Machine-learning estimates, not calculations

Crystal  Functional  Remark  Work of separation W<sub>sep</sub> [J m-2]
Ge<sub>2</sub>Sb<sub>2</sub>Te<sub>5</sub> (0001) on a Li<sub>2</sub>CeP<sub>2</sub> (0001) substrate  surrogate r2SCAN+rVV10  -  0.4
Ti<sub>3</sub>AlC<sub>2</sub> (0001) on a MgBe<sub>2</sub>N<sub>2</sub> (0001) substrate  surrogate r2SCAN+rVV10  this method failed a lab check: work of separation  3.4